formula & space group & case & method & formation energy E_f [eV] \\
\hline
Zr₂TiInO & #123 & neutral O monovacancy (V_O), O-rich & ML-r2SCAN & 6.0 \\
GaIr8 & I41/amd & neutral Ir vacancy, Ir-rich & ML-r2SCAN & 1.2 \\
PtGa₂SiS₆ & #12 & neutral Si monovacancy (V_Si), Si-rich & ML-r2SCAN & 4.3 \\
Ag₂CdSiTe₂S₂ & #5 & neutral Ag monovacancy (V_Ag), Ag-rich & ML-r²SCAN+rVV10 & 0.4 \\
Rb3AsS4 & Pnma & neutral S vacancy, S-rich & ML-r2SCAN & 1.0 \\
AlTi₄Te₈ & #166 & neutral Te monovacancy (V_Te), Te-rich & ML-r²SCAN+rVV10 & 2.5 \\
Rb₃NbO₅ & #63 & neutral O monovacancy (V_O), O-rich & ML-r2SCAN & 1.0 \\
Rh₁₉Cu₁₇Si₂₅ & #119 & neutral Rh monovacancy (V_Rh), Rh-rich & ML-r2SCAN & 0.8 \\
Ta₄GeTe & #129 & neutral Te monovacancy (V_Te), Te-rich & ML-r²SCAN+rVV10 & 2.1 \\
Ca3MgCu2 & P4/mmm & neutral Cu vacancy, Cu-rich & ML-r2SCAN & 0.2 \\
Hf₂GaNi & #194 & neutral Ni monovacancy (V_Ni), Ni-rich & ML-r2SCAN & 2.0 \\
CaPdZn & #189 & neutral Ca monovacancy (V_Ca), Ca-rich & ML-LDA & 2.6 \\
PrCoAl₄ & #51 & neutral Pr monovacancy (V_Pr), Pr-rich & ML-r2SCAN & 3.4 \\
C₁₄H₂₈N₁₂O₁₀ & #2 & neutral O monovacancy (V_O), O-rich & ML-r2SCAN & 2.4 \\
BaAu₂SiS₄ & #23 & neutral S monovacancy (V_S), S-rich & ML-r²SCAN+rVV10 & 2.2 \\
Mn2OsSi & F-43m & neutral Si vacancy, Si-rich & ML-r2SCAN & 2.2 \\
Cs₃Rb₃Ga₂As₂P₂ & #129 & neutral Ga monovacancy (V_Ga), Ga-rich & ML-r²SCAN+rVV10 & 2.6 \\
ordered Hg₀.₈Cd₀.₂Se & #156 & neutral Se monovacancy (V_Se), Se-rich & ML-r2SCAN & 1.2 \\
YNiO₂ & #194 & neutral Y monovacancy (V_Y), Y-rich & ML-r2SCAN & 8.0 \\
Ba₄As₂I & #166 & neutral I monovacancy (V_I), I-rich & ML-r²SCAN+rVV10 & 3.6 \\
Cu₂HgSnTe₃O & #8 & neutral Hg monovacancy (V_Hg), Hg-rich & ML-r²SCAN+rVV10 & 0.6 \\
K7BaW8O24 & Pm-3m & neutral O vacancy, O-rich & ML-r2SCAN & 6.4 \\
MgIn₂N₂ & #166 & neutral N monovacancy (V_N), N-rich & ML-r2SCAN & 0.9 \\
Ca₄Ga₂N & #141 & neutral N monovacancy (V_N), N-rich & ML-r2SCAN & 3.2 \\